## CsErMgTe3 (Cmcm)
ML-r2SCAN meta-GGA results
shear modulus G: 12.1 GPa

## Ca2Yb4F15 (P2/m)
ML-DD-r2SCANH with spin-orbit coupling results
predicted bandgap energy: 2.53 eV

## Lu6Al6Ag6Sn3Pt2 (R3m)
ML-r2SCAN meta-GGA results
bare plasma frequency ω_pl: 2.65 eV

## KTaO3(110) (Pm-3m)/WSe2(0001) (P63/mmc) interface
ML-r2SCAN+rVV10 results
remark: this method failed a lab check
work per unit area to separate the interface into two free surfaces: 0.27 J m-2

## amorphous Al51Si49 oxynitride with 18% N
ML-r2SCAN+rVV10 results
remark: a learned potential made the glass
density: 2.81 g/cm^3

## RuIn3Al8Sb12 (P-1)
ML-r2SCAN+rVV10 results
hole effective mass m_h*: 0.79 m_e

## NaAg7Ta8O24(100) surface (Pm), from the bulk band edges
ML-HSE06 hybrid DFT results
ionization energy: 6.78 eV

## Ti2Ga/AlN(000-1) metal-semiconductor junction
ML-r2SCAN with HSE06 band edges results
remark: this method failed a lab check
Schottky barrier Φ_n: 1.19 eV

## Rh2Si (Pnma), Rh and Si on each other's sites, charge: 0
ML-r2SCAN meta-GGA results
formation energy of a close antisite pair: 2.80 eV

## Au/InGaP2(110) metal-semiconductor junction
ML-r2SCAN meta-GGA results
interfacial energy per unit area (γ_int): 0.48 J m-2

## ordered ZnTe0.5Se0.5(11-20) surface (R3m)
ML-r2SCAN+rVV10 results
ionization energy: 5.55 eV

## PtTe(0001) (R-3m)/InGaSb2(100) (P-4m2) [zincblende (110)]
ML-r2SCAN+rVV10 with HSE06 band edges results
remark: this method failed a lab check
Schottky barrier Φ_n: 0.11 eV

## stannite Cu2CdGeS4, Cd–Cu antisite pair, charge: 0
ML-r2SCAN meta-GGA results
formation energy of a close antisite pair: 0.35 eV

## La6ScZn5 (R3m)
ML-r2SCAN meta-GGA results
formation enthalpy: -0.24 eV/atom

## Si1−xGex (x = 0.375)/Si0.09375Ge0.875Sn0.03125 on a (001) Si0.25Ge0.75 substrate
ML-HSE06 + spin-orbit coupling results
remark: this method failed a lab check
valence band discontinuity ΔE_v (positive if higher in Si0.625Ge0.375): -0.46 eV

## HfO2/Ti3Be interface, with 4.5 O/nm² at the interface
ML-r2SCAN meta-GGA results
remark: a learned potential made the glass
unrelaxed W_ad: 3.80 J m-2